Approximate values from a learned model for real and hypothetical materials (not first-principles results):

Q: What does ML-HSE06+D3 give for CaSr2Bi2 in R-3m?
A: The estimated band gap Eg is 0.77 eV.

Q: What does ML-DFT-HSE06 give for CrTa2Se2S4 in P3m1, no. 156?
A: The estimated band gap Eg is 0.00 eV.

Q: What does ML-G0W0 with spin-orbit coupling give for dicalcium diarsenate in C2/m, no. 12?
A: The estimated band gap Eg is 7.04 eV.

Q: What does ML-DFT-HSE06 give for In3O3(PO4) in R3m, no. 160?
A: The estimated band gap Eg is 3.85 eV.

Q: What does ML-DFT-HSE06 give for K2Th2Se5 in Cmcm, no. 63?
A: The estimated band gap Eg is 2.46 eV.

Task: estimate the ML-G0W0 with spin-orbit coupling result for AlSiO3 in C2/m, no. 12.
Answer: estimated band gap Eg 7.93 eV

Q: What does ML-DFT-HSE06 give for ordered Hg0.25Cd0.75S in P-43m, no. 215?
A: The estimated band gap Eg is 1.68 eV.

Q: What does ML-DFT-HSE06 give for NaTlS3 in Cmc21?
A: The estimated band gap Eg is 1.59 eV.